# Surrogate-model predictions (not calculations)

- Au8 S16 Sc7 Y1 (space group R3̄m, No. 166): ML-r2SCAN meta-GGA low-frequency dielectric constant 12
- Pd2 Se4 Si1 (space group I422, No. 97): ML-r2SCAN and r2SCAN+rVV10 low-frequency dielectric constant 11
- Ce3 N4 (space group I4̄3d, No. 220): ML-r2SCAN meta-GGA low-frequency dielectric constant 61
- Be8Al7Cr2Ga7O32 (space group P4mm): ML-r2SCAN+U, with HSE06's ε∞ low-frequency dielectric constant 10